Calculated results with some random noise added

1. m-HfO2, first-neighbour pair formed by one Ca atom in place of a host Hf atom and one Li atom in an interstitial position: approximate HSE06 association energy for Ca_Hf(-2) + Li_i(+1) → Ca_Hf–Li_i(-1) 0.96 eV